## ScYMo2N6 (Imm2)
ML-DFT (r2SCAN) results
predicted band-gap energy: 1.48 eV

## Te40As35Mg16Sb9 glass
ML-r2SCAN with HSE06's shift results
remark: a learned potential made the glass; this method failed a lab check
predicted Tauc-plot optical bandgap: 0.94 eV

## InxGa1−xP (x = 0.5625)/InxGa1−xAs (x = 0.125) heterojunction on In0.375Ga0.625As(001)
ML-HSE06+SOC results
remark: this method failed a lab check
VBO (first layer − the second layer): -0.41 eV

## trigonal MgB4ON4 (P3m1)
ML-hybrid DFT (HSE06) results
ε_inf: 4.06

## hexagonal Sr2Mg3In (P6_3/mmc)
ML-DFT (r2SCAN) results
bulk elastic modulus: 30.6 GPa

## LaxY1−xScO3 (x = 0.5)/CaZrO3 heterojunction on KTaO3(001)
an ML model of a dielectric-dependent hybrid+SOC results
remark: this method failed a lab check
VBO (first layer − the second layer): 0.52 eV

## monoclinic RbBi5S8(001) slab (Cm)
ML-DFT (r2SCAN) results
γ_surf: 0.20 J m-2

## Nb18V5Mo5Rh12 (I4/mmm)
ML-DFT (r2SCAN) results
ω_p: 3.30 eV

## a-Al2O3–Bi3Sr interface
ML-DFT (r2SCAN) results
remark: a learned potential made the glass; this method failed a lab check
WF_eff: 3.58 eV

## a-SiO2–RuMn interface
ML-DFT (r2SCAN) results
remark: a learned potential made the glass
unrelaxed W_ad: 0.92 J m-2

## Al0.875Ga0.125Sb/Cd0.625Mg0.375Se on InP(001)
ML-HSE06+SOC results
remark: this method failed a lab check
CBO (second layer − the first layer): -0.73 eV

## tetragonal MgSiAs2(112) slab (P-4m2)
ML-DFT (r2SCAN) results
VBM depth below vacuum: 5.18 eV

## tetragonal InGaAl2Sb4 (I-42m)
ML-HSE06+D3 results
predicted band-gap energy: 1.27 eV

## tetragonal BaSrTi2O6(100) [perovskite (110)] covered by orthorhombic ZrGeTe4(010)
ML-r2SCAN+rVV10 with HSE06 band edges results
VBO (film − the substrate): 2.52 eV

## film of YSb on InAlAs2(110)
ML-DFT (r2SCAN) results
interface energy per unit area: 0.19 J m-2

## cubic CoCr2O4(100)/cubic Xe(100)
ML-r2SCAN+rVV10 results
remark: this method failed a lab check
ideal work of separation (W_sep): 0.23 J m-2